At the ML-r2SCAN+rVV10 level, Zn2O(CN2) (P-4m2) shows a Debye temperature TD of 356 K.
At the ML-r2SCAN level, SnIr2SbB (P4/mmm) shows a Debye temperature TD of 272 K.
At the ML-r2SCAN level, WSi12As6 (P-1) shows a Debye temperature TD of 365 K.
At the ML-r2SCAN level, CaS4O13 (C2/c) shows a Debye temperature TD of 323 K.
According to ML-r2SCAN, RbV3O6(SeO3)2 (P6_3) has a Debye temperature TD of 328 K.
According to ML-r2SCAN, PdRhVS4 (P4_2nm) has a Debye temperature TD of 303 K.
According to ML-r2SCAN, TiHf2Pd3 (Cmmm) has a Debye temperature TD of 234 K.
At the ML-r2SCAN+rVV10 level, Ga2TeS2 (I41md) shows a Debye temperature TD of 261 K.
At the ML-r2SCAN+rVV10 level, La8Y5Se (I-4) shows a Debye temperature TD of 180 K.
According to ML-r2SCAN, BaY2Au4 (Immm) has a Debye temperature TD of 164 K.
According to ML-r2SCAN, La3YSi8Pd4 (Pm) has a Debye temperature TD of 367 K.
According to ML-r2SCAN+rVV10, Ge2WO7 (P-1) has a Debye temperature TD of 441 K.
At the ML-r2SCAN level, Li6PbBi (P4/mmm) shows a Debye temperature TD of 258 K.
According to ML-r2SCAN, K4La2V9Rh3 (Pnc2) has a Debye temperature TD of 199 K.
At the ML-r2SCAN level, Sr2RuIrGa6 (Fm-3m) shows a Debye temperature TD of 302 K.
At the ML-r2SCAN level, KSn2 (P6_3/mmc) shows a Debye temperature TD of 192 K.
At the ML-r2SCAN level, NdScGa (I4/mmm) shows a Debye temperature TD of 282 K.
At the ML-r2SCAN level, La2Mg3Co2Zn (Cm) shows a Debye temperature TD of 266 K.
According to ML-r2SCAN, Zr10Al3V18Ru2W3 (P-1) has a Debye temperature TD of 358 K.
At the ML-r2SCAN level, TaRh6Sn (P4/mmm) shows a Debye temperature TD of 420 K.
According to ML-r2SCAN, Ba3Sn5 (Cmcm) has a Debye temperature TD of 186 K.
According to ML-r2SCAN, Y4C2P (Cmcm) has a Debye temperature TD of 451 K.
At the ML-r2SCAN+U+rVV10 level, Cr(CO3)(O2) (P1) shows a Debye temperature TD of 323 K.
At the ML-r2SCAN level, Sc4V3 (R-3m) shows a Debye temperature TD of 345 K.
At the ML-r2SCAN+rVV10 level, K4Mn3Zn18Se12S11 (P1) shows a Debye temperature TD of 264 K.
According to ML-r2SCAN+rVV10, AgZnInSe3 (Cm) has a Debye temperature TD of 197 K.
At the ML-r2SCAN level, CrNb5Se8 (Pm) shows a Debye temperature TD of 319 K.
According to ML-r2SCAN, Zn6Tc2Ni12Sn3Pt (I-4) has a Debye temperature TD of 347 K.
According to ML-r2SCAN, LiP12Se (P2_1/c) has a Debye temperature TD of 304 K.
According to ML-r2SCAN, Ti4V2Ni5W (Imma) has a Debye temperature TD of 439 K.
According to ML-r2SCAN, LaNiSi3 (I4mm) has a Debye temperature TD of 465 K.
According to ML-r2SCAN, Sr2Sn8O21 (P1) has a Debye temperature TD of 374 K.